Machine-learning estimates, not calculations

GaN (P63mc), Te migration by the interstitial mechanism, wurtzite, charge 0 by estimated r²SCAN → migration barrier 1.23 eV
zinc-blende InP (F-43m), hafnium diffusing interstitially, neutral by estimated r²SCAN → migration barrier 1.3 eV
wurtzite BeO (P63mc), diffusion of the Ba(Be)-Vac(Be) complex, -2 charge state by ML-predicted r²SCAN → migration barrier 2.51 eV
ZrO2 (P21/c), Se migration by the vacancy mechanism, monoclinic, on O's site, paired with a vacancy of O, charge +2 by estimated r²SCAN → migration barrier 2.53 eV
zinc-blende BAs (F-43m), lutetium diffusing interstitially, +3 charge state by estimated HSE06 → migration barrier 2.79 eV
orthorhombic Si2N2O (Cmc21), scandium diffusing interstitially, +3 charge state by ML-HSE06 → migration barrier 1.02 eV
TiO2 (I41/amd), Cr migration by the interstitial mechanism, anatase, charge +4 by ML-predicted r²SCAN → migration barrier 1.34 eV
Mo (Im-3m), P migration by the vacancy mechanism, bcc, on Mo's site, paired with a vacancy of Mo by ML-predicted r²SCAN → migration barrier 1.44 eV
cuprite Cu2O (Pn-3m), germanium diffusing interstitially, neutral by ML-HSE06 → migration barrier 0.54 eV
ordered zinc-blende Si0.5Ge0.5 (F-43m), boron diffusing interstitially, neutral by ML-estimated r²SCAN → migration barrier 0.74 eV
fcc Ir (Fm-3m), diffusion of the Pd(Ir)-Vac(Ir) complex by ML-r²SCAN → migration barrier 2.48 eV
Y3Al5O12 (Ia-3d), As migration by the interstitial mechanism, garnet, charge -1 by ML-predicted r²SCAN → migration barrier 0.68 eV